{"compound": "film of GaTa on a-Al2O3, with 7 interfacial O atoms per nm²", "method": "ML-r²SCAN", "remark": "a learned potential made the glass; this method failed a lab check", "effective work function [eV]": 4.8}